These calculated values have been blurred a little, so none is exact.

With the approximate HSE06 with spin–orbit coupling functional, the E_seg relative to the bulk for Sn for Si in plane 3 (site 3, with 4 Si as neighbours) at a contact of amorphous Co0.50Si0.50 on Si, sample 2 works out to -0.03 eV.
Next is Ga for Ge in the film (site 7, with 7 Ti and 1 Ge as neighbours) at a contact of amorphous Ti0.50Ge0.50 on Ge, sample 1, where approximate r2SCAN (VASP, relaxed, force limit: 0.01) puts the E_seg relative to the bulk at 0.67 eV.
Q: What is the approximate r2SCAN (VASP, relaxed, k points: 4) E_seg relative to the bulk for S substituting for Si in atomic plane 1 of the interface between amorphous Ti0.50(Si,Ge)0.50 and Si0.5Ge0.5 (site 1, coordinated by 2 Ge and 2 Si, sample 11)? A: about -1.39 eV.
This section concerns Sn substituting for Si in plane 3 (site 1, 4 Si neighbors) at the a-Ti0.50Si0.50/Si interface, sample 14 (remark: the film changed), whose E_seg relative to the bulk in approximate HSE06 with spin–orbit coupling is -0.18 eV.
Going by approximate r2SCAN (VASP, relaxed), the E_seg relative to the bulk for Ga substituting for Si in plane 4 (site 1, 4 Si neighbors) at the a-Ti0.50Si0.50/Si interface, sample 6 should be about -0.31 eV.
We consider the B_Ge substitutional defect with 1 Ti, 2 Ge and 1 Si nearest neighbors at site 3 in plane 1 of Si0.5Ge0.5/a-Ti0.33(Si,Ge)0.67 interface sample 2, for which the approximate r2SCAN (VASP, relaxed, k points: 4) E_seg relative to the bulk is 0.45 eV.
Our approximate r2SCAN (VASP, relaxed) estimate of the E_seg relative to the bulk for C for Ge in the film (site 1, with 3 Ni and 2 Ge as neighbours) at a contact of amorphous Ni0.50Ge0.50 on Ge, sample 3 is about -0.16 eV.
The E_seg relative to the bulk that approximate r2SCAN (Ansatz, on VASP's structure) assigns to B_Si at the a-Co0.50Si0.50/Si contact (sample 4, plane 1, site 3, neighbours: 3 Co, 2 Si) is about 0.18 eV.
For the E_seg relative to the bulk for P_Ge in the amorphous layer of the a-Ti0.33(Si,Ge)0.67/Si0.5Ge0.5 contact (sample 1, site 7, neighbors: 4 Ti + 2 Ge), the approximate HSE06 with spin–orbit coupling value is -1.64 eV.
With exchange and correlation described by approximate HSE06 with spin–orbit coupling, the E_seg relative to the bulk for Se for Si in plane 3 (site 1, with 4 Si as neighbours) at a contact of amorphous Ti0.50Si0.50 on Si, wide sample 7 (remark: the film changed) is -1.93 eV.
Question: For B_Ge at the a-Ti0.50(Si,Ge)0.50/Si0.5Ge0.5 contact (plane 3, site 3, 2 Ge + 2 Si neighbours, sample 3), what is the E_seg relative to the bulk in approximate r2SCAN (VASP, unrelaxed, k points: 4)? Answer: about -0.04 eV.
Note that the approximate HSE06 with spin–orbit coupling E_seg relative to the bulk for the phosphorus dopant replacing silicon at film site 3, next to 3 Y and 3 Si atoms, in sample 4 of an amorphous Y0.33Si0.67 contact to silicon is about -1.2 eV.
For the E_seg relative to the bulk of the boron dopant replacing silicon at film site 8, next to 7 Ti and 1 Si atoms, in sample 1 of an amorphous Ti0.50Si0.50 contact to silicon, approximate r2SCAN (VASP, relaxed, k points: 4) yields -0.46 eV.
As for B in a void of the film (site 2, with 3 Ti, 2 Ge and 4 Si as neighbours) at a contact of amorphous Ti0.50(Si,Ge)0.50 on Si0.5Ge0.5, sample 16, the E_seg relative to the bulk with approximate r2SCAN (VASP, unrelaxed, k points: 2) comes out at -0.25 eV.
Going by approximate HSE06 with spin–orbit coupling, the E_seg relative to the bulk for B substituting for Si in plane 2 (site 2, 4 Si neighbors) at the a-Ni0.50Si0.50/Si interface, sample 3 should be about -0.1 eV.
The E_seg relative to the bulk obtained with approximate r2SCAN (VASP, unrelaxed, cells: 4) for Ga substituting for Si in plane 2 (site 2, 4 Si neighbors) at the a-Ti0.33Si0.67/Si interface, sample 4 is about -0.44 eV.
At the approximate HSE06 with spin–orbit coupling level, the E_seg relative to the bulk for In substituting for Si in atomic plane 3 of the interface between amorphous Ti0.33(Si,Ge)0.67 and Si0.5Ge0.5 (site 1, coordinated by 3 Ge and 1 Si, sample 4) is -0.93 eV.
Approximate r2SCAN (Ansatz, on VASP's structure) predicts the E_seg relative to the bulk for the As-on-Si substitution with 1 Ni, 2 Ge and 2 Si neighbours at the a-Ni0.50(Si,Ge)0.50-on-Si0.5Ge0.5 contact (layer 2, site 4, sample 4) to be about -0.68 eV.
